These calculated values have been blurred a little, so none is exact

approximate DFT-HSE06 run on wurtzite GaN (space group No. 186), vacancy–boron complex (VN–BGa) finished: pairing energy for B_Ga[0] + V_N[+] -> (B_Ga–V_N)[+] (> 0 is attractive) = 1.15 eV
approximate DFT-HSE06 run on corundum (Al2O3), hafnium–germanium complex (HfAl–GeAl) finished: pairing energy for Ge_Al[+] + Hf_Al[+] -> (Ge_Al–Hf_Al)[2+] (> 0 is attractive) = -0.22 eV
approximate DFT-HSE06 run on 4H-SiC, scandium–gallium complex (ScSi–GaSi) finished: pairing energy for Ga_Si[0] + Sc_Si[0] -> (Ga_Si–Sc_Si)[0] (> 0 is attractive) = -0.13 eV
approximate DFT-HSE06 run on α-SnO, yttrium–yttrium complex (YSn–YSn) finished: pairing energy for Fermi level at the conduction band minimum (> 0 is attractive) = 0.58 eV
approximate DFT-HSE06 run on cubic Sc2O3, hydrogen–zirconium complex (H_i–Zr_Sc) finished: pairing energy for neutral pair from neutral constituents (> 0 is attractive) = 3.49 eV
approximate DFT-HSE06 run on MgO (space group Fm-3m), B on Mg's site next to Ga on Mg's site finished: pairing energy for B_Mg[+] + Ga_Mg[+] -> (B_Mg–Ga_Mg)[2+] (> 0 is attractive) = 0.15 eV
approximate DFT-HSE06 run on HfZrO4 (space group No. 7), tungsten–carbon complex (WHf–CO), an ordered alloy (remark: some electrons of C_O–W_Hf(-4) may be the host's own) finished: pairing energy for C_O[2−] + W_Hf[2−] -> (C_O–W_Hf)[4−] (> 0 is attractive) = 0.25 eV
approximate DFT-HSE06 run on rhombohedral LaAlO3 (space group R-3c), N on O's site next to Si on Al's site finished: pairing energy for N_O[3+] + Si_Al[+] -> (N_O–Si_Al)[4+] (> 0 is attractive) = -0.41 eV
approximate DFT-HSE06 run on C (space group No. 227), tin–phosphorus complex (SnC–PC) (remark: P_C–Sn_C(-1) may not be converged) finished: pairing energy for P_C[0] + Sn_C[0] + e⁻ -> (P_C–Sn_C)[−] (> 0 is attractive) = -1.06 eV
approximate DFT-HSE06 run on monoclinic HfO2 (space group P21/c), In on Hf's site next to Zr on Hf's site finished: pairing energy for In_Hf[−] + Zr_Hf[0] -> (In_Hf–Zr_Hf)[−] (> 0 is attractive) = 0.13 eV
approximate DFT-HSE06 run on beta-Ga2O3 (space group C2/m), Cl on O's site next to Zn on Ga's site finished: pairing energy for Cl_O[+] + Zn_Ga[0] -> (Cl_O–Zn_Ga)[+] (> 0 is attractive) = 0.38 eV
approximate DFT-HSE06 run on zinc-blende InP, vacancy–cadmium complex (VP–CdIn) finished: pairing energy for Cd_In[−] + V_P[+] -> (Cd_In–V_P)[0] (> 0 is attractive) = 1.02 eV
approximate DFT-HSE06 run on β-Si3N4 (space group No. 176), carbon–carbon complex (CN–CN) finished: pairing energy for neutral pair from neutral constituents (> 0 is attractive) = 2.51 eV
approximate DFT-HSE06 run on ZB GaAs, silicon–selenium complex (SiAs–SeAs) finished: pairing energy for neutral pair from neutral constituents (> 0 is attractive) = 2.08 eV
approximate DFT-HSE06 run on sinoite (Si2N2O), carbon–aluminum complex (CN–AlSi) finished: pairing energy for Al_Si[−] + C_N[−] -> (Al_Si–C_N)[2−] (> 0 is attractive) = -1.35 eV
approximate DFT-HSE06 run on InGaZnO4 (space group No. 10), magnesium–aluminum complex (MgZn–AlZn), an ordered alloy finished: pairing energy for Fermi level at the valence band maximum (> 0 is attractive) = 0.02 eV